Estimated by a model fitted to DFT

At the estimated DFT-HSE06 level, the As–Mg complex (AsMo–MgMo) in 2H-MoS$_{2}$ in P6$_{3}$/mmc shows an association energy (As$_{\mathrm{Mo}}$′ + Mg$_{\mathrm{Mo}}$′ → (As$_{\mathrm{Mo}}$–Mg$_{\mathrm{Mo}}$)′′, positive if bound) of 0.54 eV.
According to estimated DFT-HSE06, the Hf–Sn complex (HfGa–SnGa) in zinc-blende GaAs has an association energy (Hf$_{\mathrm{Ga}}^{•}$ + Sn$_{\mathrm{Ga}}^{•}$ + 2 e⁻ → (Hf$_{\mathrm{Ga}}$–Sn$_{\mathrm{Ga}}$)$^{×}$, positive if bound) of -0.26 eV.
According to estimated DFT-HSE06, the Ga–O complex (Ga$_{\mathrm{Zr}}$–O$_{\mathrm{i}}$) in baddeleyite (ZrO$_{2}$) has an association energy (Ga$_{\mathrm{Zr}}$′ + O$_{\mathrm{i}}^{••}$ → (Ga$_{\mathrm{Zr}}$–O$_{\mathrm{i}}$)$^{•}$, positive if bound) of 1.36 eV.
At the estimated DFT-HSE06 level, C on Zr's site next to Ti on Hf's site in HfZrO4 in Pc (an ordered alloy) shows an association energy (n-type limit, E$_{F}$ = E$_{c}$, positive if bound) of -0.49 eV.
At the surrogate DFT-HSE06 level, the Ba–Co complex (Ba$_{\mathrm{Ca}}$–Co$_{\mathrm{i}}$) in fluorite CaF$_{2}$ shows an association energy (Ba$_{\mathrm{Ca}}^{×}$ + Co$_{\mathrm{i}}^{••}$ → (Ba$_{\mathrm{Ca}}$–Co$_{\mathrm{i}}$)$^{••}$, positive if bound) of 0.13 eV.
According to ML-DFT-HSE06, the Al–In complex (AlGa–InGa) in CuAu-type GaInAs$_{2}$ (alloy in an ordered configuration) has an association energy (n-type limit, E$_{F}$ = E$_{c}$, positive if bound) of -0.02 eV.
At the ML-predicted DFT-HSE06 level, the I–Li complex (IS–LiW) in tungstenite (WS$_{2}$) in P6$_{3}$/mmc shows an association energy (I$_{\mathrm{S}}^{•}$ + Li$_{\mathrm{W}}$′′ → (I$_{\mathrm{S}}$–Li$_{\mathrm{W}}$)′, positive if bound) of 1.66 eV.
According to surrogate DFT-HSE06, the N–Zn complex (NO–ZnSi) in alpha-quartz SiO$_{2}$ in P3$_{2}$21 has an association energy (N$_{\mathrm{O}}$′ + Zn$_{\mathrm{Si}}$′′ → (N$_{\mathrm{O}}$–Zn$_{\mathrm{Si}}$)′′′, positive if bound) of -1.99 eV.
At the ML-DFT-HSE06 level, Li on In's site next to interstitial F in bixbyite In2O3 in Ia-3 shows an association energy (Fermi level at the host's own trapped hole's level, positive if bound) of 1.05 eV.
According to surrogate DFT-HSE06, Mg on Be's site next to Mg on Be's site in wurtzite BeO in P63mc has an association energy (Mg$_{\mathrm{Be}}^{×}$ + Mg$_{\mathrm{Be}}^{•}$ → (Mg$_{\mathrm{Be}}$–Mg$_{\mathrm{Be}}$)$^{•}$, positive if bound) of 0.22 eV.
At the ML-DFT-HSE06 level, Se on N's site next to interstitial Be in wurtzite GaN in P63mc shows an association energy (n-type limit, E$_{F}$ = E$_{c}$, positive if bound) of -0.3 eV.
At the ML-estimated DFT-HSE06 level, Si on Ge's site next to interstitial Li in alpha-quartz GeO2 in P3121 shows an association energy (Si$_{\mathrm{Ge}}^{×}$ + Li$_{\mathrm{i}}^{•}$ → (Si$_{\mathrm{Ge}}$–Li$_{\mathrm{i}}$)$^{•}$, positive if bound) of -0.06 eV.
According to estimated DFT-HSE06, the In–Na complex (In$_{\mathrm{Hf}}$–Na$_{\mathrm{i}}$) in baddeleyite-type HfO$_{2}$ has an association energy (E$_{F}$ = E$_{v}$ + E$_{g}$/2, positive if bound) of 0.51 eV.
According to surrogate DFT-HSE06, the As–Si complex (AsGa–SiO) in beta-Ga$_{2}$O$_{3}$ in C2/m has an association energy (As$_{\mathrm{Ga}}^{×}$ + Si$_{\mathrm{O}}$′ → (As$_{\mathrm{Ga}}$–Si$_{\mathrm{O}}$)′, positive if bound) of 1.63 eV.
According to ML-DFT-HSE06, the Cu–Fe complex (Cu$_{\mathrm{i}}$–Fe$_{\mathrm{i}}$) in 4H-SiC has an association energy (E$_{F}$ = E$_{v}$ + E$_{g}$/2, positive if bound) of -0.02 eV.
At the surrogate DFT-HSE06 level, As on Al's site next to Si on Al's site in θ-Al2O3 in C2/m shows an association energy (neutral defects, positive if bound) of 1.13 eV.